Values estimated by a neural network for possibly hypothetical materials (not simulated directly).

We ran ML-HSE06 on a native Ga interstitial in InGaS2 in R3m (remark: further charges may be stable) and found that its (1+/0) charge transition level above the VBM is 1.83 eV.

We ran ML-r2SCAN+rVV10 with HSE06 band edges on Ba-site La in Ba3P2Se8 in P21/c (remark: further charges may be stable) and found that its (1+/0) charge transition level above the VBM is 1.74 eV.